Estimated by a model fitted to DFT

compound & functional & remark & work of separation W_sep [J/m²] \\
\hline
film of rosiaite-type PbSb2O6 (10-12) on orthorhombic SrBi2Ta2O9 (100) & ML-estimated r²SCAN+rVV10 & - & 1.36 \\
P63/mcm Ti5Si3(10-10) on Fm-3m NaH(100) & ML-estimated r²SCAN+rVV10 & this method failed a lab check: work of separation & 1.29 \\
film of hexagonal Sc5Ge3 (10-10) on hexagonal La (0001) & ML-estimated r²SCAN+rVV10 & - & 2.13 \\
baddeleyite-structured ZrO2 (−111) covered by TiAl (101) & ML-estimated r²SCAN+rVV10 & this method failed a lab check: a work of adhesion's change between two substrates & 1.62 \\
film of tetragonal Pt3Ge (211) on tetragonal MgF2 (101) & ML-estimated r²SCAN+rVV10 & this method failed a lab check: work of separation & 0.52 \\
film of cubic FeNi3 (110) on cubic BaO (100) & ML-estimated r²SCAN+rVV10 & this method failed a lab check: work of separation & 1.17 \\
film of GdFeO3-type SrRuO3 (010) on cubic KZnF3 (100) & ML-estimated r²SCAN+rVV10 & this method failed a lab check: work of separation & 2.16 \\
Fm-3m K2PdCl6(111) on P41212 SiO2(001) & ML-estimated r²SCAN+rVV10 & - & 0.93 \\
P4/mbm YB4(001) on P21/m Nb2Se3(10-1) & ML-estimated r²SCAN+rVV10 & - & 1.8 \\
film of orthorhombic Bi2S3 (100) on cubic ZnS (100) & ML-estimated r²SCAN+rVV10 & - & 0.42 \\
tetragonal zirconia-structured HfO2 (001) covered by Mg (0001) & ML-estimated r²SCAN+rVV10 & this method failed a lab check: a work of adhesion's change between two substrates & 0.88 \\
In(101) on MoB(112) (α-MoB structure) & ML-estimated r²SCAN+rVV10 & this method has passed no lab check, and failed one on pairs that react & 2.05 \\
film of Cu3Au-type VIr3 (111) on cubic SrF2 (111) & ML-estimated r²SCAN+rVV10 & this method failed a lab check: work of separation & 0.66 \\
film of α-Ga (111) on cubic FeNi3 (111) & ML-estimated r²SCAN+rVV10 & - & 3.31 \\
film of tetragonal TaO2 (100) on MgCu2-type YNi2 (111) & ML-estimated r²SCAN+rVV10 & - & 2.14 \\
Ni2B (101) covered by Zr (0001) & ML-estimated r²SCAN+rVV10 & this method has passed no lab check, and failed one on pairs that react & 4.71 \\
film of cubic Laves phase LuIr2 (110) on monoclinic Hf2Te (001) & ML-estimated r²SCAN+rVV10 & - & 2.68 \\
film of chalcopyrite CuAlTe2 (001) on B3 AlSb (100) & ML-estimated r²SCAN+rVV10 & - & 1.89 \\
film of cubic V3Si (100) on cubic LaSb (100) & ML-estimated r²SCAN+rVV10 & - & 2.55 \\
Fd-3m YPt2(100) on P63/mmc Nb2AlC(0001) & ML-estimated r²SCAN+rVV10 & - & 4.27 \\
film of tetragonal W2B (101) on orthorhombic V6Si5 (110) & ML-estimated r²SCAN+rVV10 & - & 5.24 \\
film of cubic GaP (100) on orthorhombic GeSe (001) & ML-estimated r²SCAN+rVV10 & - & 0.76 \\
film of rhombohedral SrCN2 (01-12) on cubic perovskite SrMnO3 (110) & ML-estimated r²SCAN+rVV10 & - & 1.11 \\
film of α-Ti3AlC2 (0001) on SiC (110) [F-43m] & ML-estimated r²SCAN+rVV10 & this method failed a lab check: work of separation & 4.53 \\
film of cubic Pd16S7 (110) on orthorhombic Cu2SnTe3 (010) & ML-estimated r²SCAN+rVV10 & - & 1.62 \\
AgMg(110) on Si-ended V3Si(111) (A15 structure) & ML-estimated r²SCAN+rVV10 & this method has passed no lab check, and failed one on pairs that react & 2.27 \\
film of orthorhombic NiSi (001) on rhombohedral KLaO2 (0001) & ML-estimated r²SCAN+rVV10 & this method failed a lab check: work of separation & 0.48 \\
film of Fe2P-type Pd2Si (10-10) on hexagonal Pt2Ge (10-11) & ML-estimated r²SCAN+rVV10 & - & 3.09 \\
CoSi2 (110) covered by La (111) & ML-estimated r²SCAN+rVV10 & this method has passed no lab check, and failed one on pairs that react & 3.12 \\
R-3m B6O(01-12) on F-43m ZnS(100) & ML-estimated r²SCAN+rVV10 & - & 2.49 \\
R-3m KBiS2(10-14) on Pnma ThSe2(101) & ML-estimated r²SCAN+rVV10 & - & 0.51 \\
Fm-3m HfO2(111) on P-3m1 Pr2O2S(0001) & ML-estimated r²SCAN+rVV10 & - & 1.02 \\